Hg3TiMg9Hf3O24 (space group No. 2)
functional: ML-r²SCAN+U
E_form: -2.5 eV atom⁻¹

TiGa/a-HfO2 interface
functional: ML-r2SCAN
remark: a learned potential made the glass; this method failed a lab check
EWF: 3.8 eV

Al4Ir2Rh (21-34) (space group No. 166)
functional: ML-r2SCAN
adsorption energy E_ads of S at the r2SCAN level: -1.7 eV

calcium hexafluorotitanate (space group No. 148)
functional: ML-r2SCAN
m_h*: 14 m_0

PaCa2Ge3 (space group No. 191)
functional: ML-r2SCAN
plasma energy: 2.3 eV

Rh3Mg/a-SiO2 interface
functional: ML-r2SCAN
remark: a learned potential made the glass
unrelaxed interfacial separation energy per unit area: 1.3 J m⁻²

melt-quenched amorphous HfO2-TiO2-MgO (23 mol% TiO2 and 18 mol% MgO, balance HfO2)
functional: ML-r2SCAN
remark: a learned potential made the glass
total dielectric constant (electronic + ionic): 20

GaAs–a-Zr0.7Si0.3O2 interface
functional: ML-r²SCAN with hybrid band edges
remark: a learned potential made the glass; this method failed a lab check
conduction band discontinuity (barrier for electrons): 2.0 eV

Cs2ReBr2Cl4 (space group I4/mmm), temperature: 300
functional: ML-r2SCAN
average LTC at room temperature excluding isotope scattering, from r2SCAN Boltzmann transport calculations: 0.5 W/m·K

In3SbSe2 (space group Immm), (011) surface
functional: ML-RPBE
N adsorption energy (RPBE): 1.6 eV

melt-quenched amorphous S62Ge33Si5
functional: an ML model of a learned potential
dens.: 2.8 g/cm³

PtHg6Co12Sc3O10 (0001) (space group No. 164)
functional: ML-r2SCAN
work function φ: 5.0 eV

AuSrSi (412) (space group No. 198)
functional: ML-r2SCAN
γ_surf: 0.9 J m⁻²

CuNiSiSn4 (space group No. 74)
functional: ML-r2SCAN
predicted electronic band gap: 0.0 eV

TaN (10-10) (P-6m2)/InGaP2 (100) [zincblende (110)] stack
functional: ML-r²SCAN+rVV10 with HSE06 band edges
remark: this method failed a lab check
electron injection barrier: 0.8 eV

SrSiTeO6 (space group No. 163)
functional: ML-r2SCAN
low-frequency dielectric constant: 9

Ca5Sb3O (space group No. 140)
functional: ML-r²SCAN+rVV10
predicted electronic band gap: 0.0 eV

MnInVF6 (space group C2)
functional: ML-HSE06
predicted electronic band gap: 3.1 eV

amorphous La59Si41 oxide
functional: ML-r2SCAN
remark: a learned potential made the glass
predicted bandgap with tail states: 4.4 eV

Sn4Ir3RhLa2 (space group No. 115)
functional: ML-r2SCAN
shear elastic modulus: 33 GPa

Cu2K3O5 (space group No. 63)
functional: ML-r²SCAN+U
predicted electronic band gap: 1.2 eV

melt-quenched amorphous As87Ag13
functional: ML-r²SCAN+rVV10
remark: a learned potential made the glass
formation energy relative to the pure elements: 0.1 eV atom⁻¹

melt-quenched amorphous Se41Te35Ge24
functional: ML-r2SCAN
remark: a learned potential made the glass
total dielectric constant (electronic + ionic): 14

β-Al0.75In0.5Ga0.75O3/β-Al1.5In0.25Ga0.25O3 on β-Al1.5Ga0.5O3(010)
functional: an ML model of a dielectric-dependent hybrid + spin-orbit coupling
remark: this method failed a lab check
conduction band offset (second layer relative to the first layer): 1.2 eV